Surrogate-model predictions

Q: What does ML-predicted r2SCAN+rVV10 give for a film of Ag(001) on BaWO₄(001) (remark: this method failed a lab check: a work of adhesion's change between two substrates)?
A: The work of separation W_sep is 0.5 J m-2.